# ML estimates

Within ML-r2SCAN and HSE06, Ba₃ZnTiWO₉ (P3m1) is found to have a high-frequency relative permittivity of 4.42.
Zn3WO5 (P3) was studied in ML-r2SCAN and HSE06, where its high-frequency relative permittivity equals 5.16.
ordered Mg₀.₅Hg₀.₂₅Cd₀.₂₅S (I-42m) was studied in ML-r²SCAN, where its high-frequency dielectric constant ε∞ (r2SCAN) equals 5.03.
Within ML-r2SCAN and r2SCAN+rVV10, Ca₅TePo₄ (C2/m) is found to have a high-frequency relative permittivity of 6.69.
Within ML-HSE06, on the structure from r2SCAN+U, tavorite LiMn(PO₄)(OH) is found to have a high-frequency relative permittivity of 3.19.
Ba₃GeSbP₃O₁₃ (C2) was studied in ML-HSE06, where its high-frequency relative permittivity equals 3.02.
Ba₂NpP₃ (C2/m) was studied in ML-r²SCAN, where its high-frequency relative permittivity equals 12.4.
Li2Sn2Te3 (R-3m) was studied in ML-r2SCANh, where its high-frequency relative permittivity equals 14.4.